{"compound": "HfSc2O5", "space_group": "Pnma", "system": "evaluated at temperature T = 300 K", "method": "ML-r2SCAN", "lattice thermal conductivity including grain-boundary scattering (100 nm grains) [W/mK]": 2.1}
{"compound": "CaBa2F6", "space_group": "Immm", "system": "evaluated at temperature T = 300 K", "method": "ML-r2SCAN", "lattice thermal conductivity including grain-boundary scattering (100 nm grains) [W/mK]": 2.2}
{"compound": "Sr3Cr2Bi2As2O14", "space_group": "Pmmm", "system": "at 300 K", "method": "ML-r2SCAN+U", "lattice thermal conductivity including grain-boundary scattering (100 nm grains) [W/mK]": 1.4}
{"compound": "olivine Fe2GeS4", "system": "evaluated at temperature T = 300 K", "method": "ML-r2SCAN", "lattice thermal conductivity including grain-boundary scattering (100 nm grains) [W/mK]": 1.8}
{"compound": "HoSbS3O", "space_group": "P2/c", "system": "at 300 K", "method": "ML-r2SCAN", "lattice thermal conductivity including grain-boundary scattering (100 nm grains) [W/mK]": 1.4}
{"compound": "CuGdPbSe3", "space_group": "Cmcm", "system": "evaluated at temperature T = 300 K", "method": "ML-r2SCAN+rVV10", "lattice thermal conductivity including grain-boundary scattering (100 nm grains) [W/mK]": 0.7}
{"compound": "Au3P11", "space_group": "Cm", "system": "evaluated at temperature T = 300 K", "method": "ML-r2SCAN", "lattice thermal conductivity including grain-boundary scattering (100 nm grains) [W/mK]": 0.7}
{"compound": "RhBiMg3O6", "space_group": "P4bm", "system": "evaluated at temperature T = 300 K", "method": "ML-r2SCAN", "lattice thermal conductivity including grain-boundary scattering (100 nm grains) [W/mK]": 6}
{"compound": "Sr3AlN3", "space_group": "P-4", "system": "at 300 K", "method": "ML-r2SCAN", "lattice thermal conductivity including grain-boundary scattering (100 nm grains) [W/mK]": 1.9}
{"compound": "P2S3", "space_group": "P-1", "system": "evaluated at temperature T = 300 K", "method": "ML-r2SCAN+rVV10", "lattice thermal conductivity including grain-boundary scattering (100 nm grains) [W/mK]": 2.2}
{"compound": "ordered Zr0.5Ti0.5S2", "space_group": "P31c", "system": "evaluated at temperature T = 300 K", "method": "ML-r2SCAN+rVV10", "lattice thermal conductivity including grain-boundary scattering (100 nm grains) [W/mK]": 3.1}
{"compound": "GaInAl4Sb6", "space_group": "P2_12_12_1", "system": "evaluated at temperature T = 300 K", "method": "ML-r2SCAN", "lattice thermal conductivity including grain-boundary scattering (100 nm grains) [W/mK]": 5}